According to ML-r2SCAN with HSE06 band edges, Cu on Mg's site in Li2MgSi (P-43m) (remark: further charges may be stable) has an ε(0/−) − E_v of 0.0 eV. At the ML-r2SCAN meta-GGA level, V3Hf deposited on HfO2 (remark: a learned potential made the glass; this method failed a lab check) shows an effective workfunction Φ_eff of 3.6 eV. At the ML-HSE06 hybrid DFT level, a Nb substitutional on Zr (Nb_Zr) in strontium zirconium titanium nitride Sr2ZrTiN4 (No. 99) (remark: further charges may be stable) shows an ε(+/0) − E_v of 2.0 eV. At the ML-r2SCAN meta-GGA level, the lithium manganese protactinium sulfide LiMnPaS4 (No. 74) shows a formation enthalpy of -1.5 eV atom⁻¹. At the ML-r2SCAN+rVV10 level, a-W0.57Ti0.43O2.57 (remark: a learned potential made the glass) shows an energy of formation from the elements of -2.6 eV atom⁻¹. According to ML-r2SCAN meta-GGA, the lead thorium molybdenum oxide Pb2ThMoO8 (No. 14) (300 K) has a κ_L (isotopically pure) of 1.3 W m⁻¹ K⁻¹. At the ML-HSE06 hybrid DFT level, Ni5Zn5Rb6Cs4As10 (No. 5) shows an estimated band-gap energy of 0.7 eV. At the ML-r2SCAN+rVV10 level, a-Y0.49Si0.41Al0.1O1.705 (remark: a learned potential made the glass) shows an E of 99 GPa.